ML-PBEsol gives Y3Sc2Zn20Si10 (space group R-3m) an intrinsic resistivity at 300 K of 29.0 micro-ohm cm.

ML-r2SCAN gives monoclinic Zr5O2Si5 (space group C2/m, #12) an intrinsic resistivity at 300 K of 57 micro-ohm cm.

ML-r2SCAN gives W5Sb3 (space group I4/mcm) an intrinsic resistivity at 300 K of 92 micro-ohm cm.

ML-r2SCAN predicts that CuZn (space group P21/m) has an intrinsic resistivity at 300 K of 4.47 micro-ohm cm.

ML-r2SCAN gives orthorhombic DyPtGa (space group Pnma, #62) an intrinsic resistivity at 300 K of 36.4 micro-ohm cm.

ML-r2SCAN predicts that ZrSi25 (space group Immm) has an intrinsic resistivity at 300 K of 45.0 micro-ohm cm.

ML-PBEsol predicts that RuRh3Ti16Al4 (space group P3m1) has an intrinsic resistivity at 300 K of 146 micro-ohm cm.

ML-r2SCAN predicts that orthorhombic Ti3MgC3 (space group Cmcm, #63) has an intrinsic resistivity at 300 K of 34.9 micro-ohm cm.

ML-PBEsol gives DySnAsIrRh2 (space group P1) an intrinsic resistivity at 300 K of 62 micro-ohm cm.

ML-PBEsol predicts that Sr3Zn2 (space group Immm) has an intrinsic resistivity at 300 K of 45.4 micro-ohm cm.

ML-r2SCAN gives ScCuIn4 (space group P4/mmm) an intrinsic resistivity at 300 K of 14.1 micro-ohm cm.

ML-PBEsol predicts that hexagonal Cr9C7Ag2 (space group P-6m2, #187) has an intrinsic resistivity at 300 K of 37.8 micro-ohm cm.

ML-PBEsol predicts that monoclinic La2Ru (space group C2/m, #12) has an intrinsic resistivity at 300 K of 103 micro-ohm cm.

ML-r2SCAN predicts that tetragonal GaHf4Ge3Se4 (space group P-42m, #111) has an intrinsic resistivity at 300 K of 19.5 micro-ohm cm.

ML-r2SCAN gives rhombohedral Mg3Ga2 (space group R-3m, #166) an intrinsic resistivity at 300 K of 10.2 micro-ohm cm.

ML-PBEsol predicts that orthorhombic Sc5PSe4 (space group Immm, #71) has an intrinsic resistivity at 300 K of 31.5 micro-ohm cm.

ML-r2SCAN gives hexagonal Ag2Mg5 (space group P63/mmc, #194) an intrinsic resistivity at 300 K of 7.6 micro-ohm cm.

ML-r2SCAN gives orthorhombic DyY (space group Pbcm, #57) an intrinsic resistivity at 300 K of 105 micro-ohm cm.

ML-PBEsol predicts that orthorhombic Ni4SiB (space group Pnma, #62) has an intrinsic resistivity at 300 K of 23.9 micro-ohm cm.

ML-r2SCAN predicts that orthorhombic BaPd5Ge3 (space group Cmcm, #63) has an intrinsic resistivity at 300 K of 50 micro-ohm cm.

ML-r2SCAN gives tetragonal ErPd4P2 (space group P42/mnm, #136) an intrinsic resistivity at 300 K of 53 micro-ohm cm.

ML-PBEsol predicts that trigonal AlGaCo4As2 (space group P-3m1, #164) has an intrinsic resistivity at 300 K of 23.6 micro-ohm cm.

ML-r2SCAN gives orthorhombic Ca4Bi5Sb5Pd6 (space group Cmc21, #36) an intrinsic resistivity at 300 K of 102 micro-ohm cm.

ML-PBEsol predicts that orthorhombic MgMnTiS4 (space group Imma, #74) has an intrinsic resistivity at 300 K of 105 micro-ohm cm.